Predictions of a model fitted to DFT for materials that may not exist:

According to ML-r²SCAN, Rb₅Cs₅Si₃N₃ (P6₃/mcm) has a vibrational free energy F_vib at T = 50 K of 26 meV per atom.